Machine-learning estimates, not calculations

orthorhombic AlTaO4(010)/cubic Ca3PN(110) was studied in ML-predicted r2SCAN+rVV10, where its work of interfacial separation equals 0.99 J m-2.

Within ML-predicted r2SCAN+rVV10, the WSi2(101) (molybdenum disilicide structure)–Pt(001) interface (remark: this method has passed no lab check, and failed one on pairs that react) is found to have a work of separation (WoS) of 4.76 J m-2.

Within ML-predicted r2SCAN+rVV10, hexagonal TaS2(0001)/tetragonal Cu2CdSiTe4(110) (remark: this method failed a lab check: work of separation) is found to have a work of interfacial separation of 0.44 J m-2.

Pm-3m TlCl(110) on Pnma SrCaGe(001) was studied in ML-predicted r2SCAN+rVV10, where its work of interfacial separation equals 1.08 J m-2.

Within ML-predicted r2SCAN+rVV10, cubic RhSi(110)/rhombohedral KNdTe2(10-14) (remark: this method failed a lab check: work of separation) is found to have a work of interfacial separation of 0.9 J m-2.

Within ML-predicted r2SCAN+rVV10, tetragonal TiGa3(112)/cubic CeO2(110) (remark: this method failed a lab check: work of separation) is found to have a work of interfacial separation of 1.63 J m-2.

cubic Nb3Au(100)/tetragonal Rb2CaH4(001) was studied in ML-predicted r2SCAN+rVV10 (remark: this method failed a lab check: work of separation), where its work of interfacial separation equals 0.87 J m-2.

Within ML-predicted r2SCAN+rVV10, cubic LaNi2(110)/orthorhombic ZrSi2(001) is found to have a work of interfacial separation of 3.08 J m-2.

tetragonal YVO4(110)/rhombohedral Ga2O3(10-11) was studied in ML-predicted r2SCAN+rVV10, where its work of interfacial separation equals 1.17 J m-2.

cubic ZrRh3(111)/rhombohedral AlF3(0001) was studied in ML-predicted r2SCAN+rVV10 (remark: this method failed a lab check: work of separation), where its work of interfacial separation equals 1.33 J m-2.

Within ML-predicted r2SCAN+rVV10, Im-3m Fe(110) on I4/mcm TiSb2(110) is found to have a work of interfacial separation of 3.23 J m-2.

Within ML-predicted r2SCAN+rVV10, orthorhombic TiSi(001)/hexagonal Hf(0001) is found to have a work of interfacial separation of 3.57 J m-2.

Within ML-predicted r2SCAN+rVV10, orthorhombic MoP2(010)/cubic TaN(100) is found to have a work of interfacial separation of 1.9 J m-2.

Cmcm ZrSi2(010) on Pm-3n V3Sn(100) was studied in ML-predicted r2SCAN+rVV10, where its work of interfacial separation equals 4.01 J m-2.

Within ML-predicted r2SCAN+rVV10, hexagonal Co(0001)/hexagonal Ti2GaN(0001) is found to have a work of interfacial separation of 5.28 J m-2.

Within ML-predicted r2SCAN+rVV10, cubic TbHg(100)/trigonal MgCl2(0001) (remark: this method failed a lab check: work of separation) is found to have a work of interfacial separation of 0.42 J m-2.

Within ML-predicted r2SCAN+rVV10, hexagonal Co(10-11)/trigonal Sb2Te(0001) is found to have a work of interfacial separation of 1.58 J m-2.

Within ML-predicted r2SCAN+rVV10, cubic PrCd(100)/orthorhombic ScGe2(021) is found to have a work of interfacial separation of 2.55 J m-2.

Within ML-predicted r2SCAN+rVV10, tetragonal Zr2Si(001)/tetragonal Mn2Au(103) is found to have a work of interfacial separation of 3 J m-2.

Within ML-predicted r2SCAN+rVV10, cubic Ti2C(100)/cubic LaCd(100) is found to have a work of interfacial separation of 2.03 J m-2.

Within ML-predicted r2SCAN+rVV10, P4/mmm MnPt(001) on Pm-3m NbRh3(110) is found to have a work of interfacial separation of 4.83 J m-2.

Within ML-predicted r2SCAN+rVV10, orthorhombic Au2O3(110)/tetragonal InGaAs2(112) [zincblende (110)] is found to have a work of interfacial separation of 2.69 J m-2.

cubic LaH2(111)/cubic SrF2(111) was studied in ML-predicted r2SCAN+rVV10 (remark: this method failed a lab check: work of separation), where its work of interfacial separation equals 0.98 J m-2.

tetragonal Sn(110)/cubic HoTe(100) was studied in ML-predicted r2SCAN+rVV10, where its work of interfacial separation equals 1.22 J m-2.